| crystal | functional | Ec − EF at the interface [eV] |
|---|---|---|
| TiN(001)/HfO2(110) (polar orthorhombic hafnia structure) interface | ML-r2SCAN+rVV10 with HSE06 band edges | 2.04 |